Output of a DFT surrogate (not simulated directly):

- Pm-3m FeNi3(110) on Pbcn MgNb2O6(110), fit 2: ML-r²SCAN+rVV10 interface dipole (ID) -0.02 eV
- SrF2 (110) on Li2S (110), lattice match 3: ML-r²SCAN+rVV10 interface dipole (ID) -1.96 eV